monoclinic Na2AuSeI3Br6 in P2_1/c | ML-r2SCAN+rVV10 and r2SCAN | maximum polar-mode LO frequency ωLO 257 1/cm
Th6TiFe2 in P-62m | ML-r²SCAN | mean ε2 over 800–2500 nm (interband only, no Drude term) 79.5
hexagonal Sr5Ir3O12Cl in P6_3/m | ML-r2SCAN shifted to the HSE06 gap | direct absorption edge (α = 1 μm⁻¹) 1.80 eV
hexagonal Ni5Si3 in P6_3/mmc | ML-r²SCAN | density 7.08 g/cm3
Ba2SeS in R-3m | ML-r2SCAN+rVV10 | energy difference between the first and second conduction bands 2.38 eV
tetragonal AlB3Mo3WO18 in P-4m2 | ML-r2SCAN shifted to the HSE06 gap + SOC | zero-frequency electronic birefringence Δn(0) 0.039
tetragonal Cu3In in I4/mmm | ML-r²SCAN | Poisson ratio (ν) 0.384
orthorhombic SrLaAgAu in Amm2 | ML-r²SCAN | L* (CIELAB colour) 77.7
tetragonal Ni15MoCo4 in P4/mmm | ML-r²SCAN | DOS at EF 1.06 per eV per atom
triclinic Bi(IO3)(SeO4) in P1 | ML-r2SCAN+rVV10 | magnetic moment per atom 0.000 Bohr magnetons per atom
monoclinic RbLi2CaYS4 in Cm | ML-r2SCAN shifted to the HSE06 gap | predicted absorption onset relative to the band gap 0.560 eV
monoclinic Ba3Pt4Cu7 in C2/m | ML-r²SCAN | DOS at EF 0.286 per eV per atom
Ca2Pd6SiAs in C2/m | ML-r²SCAN | ε2^inter(0.75 eV) 33.6
triclinic ScMn3Tc2Ir2 in P1 | ML-r²SCAN | magnetisation μ0M 0.005 T
body-centered cubic Nb(110)/tetragonal Nd2O2Te(101), lattice match 2 | ML-r2SCAN+rVV10 | shortest nearest-neighbor distance across the interface 2.11 Å
orthorhombic ordered Ta0.25Nb0.75F5 in Pnma | ML-r2SCAN + SOC | valence-band spin-splitting energy 0.00 meV